{"compound": "Ba8MgIn2", "space_group": "Immm", "method": "ML-r2SCAN meta-GGA", "G-modulus [GPa]": 8.3}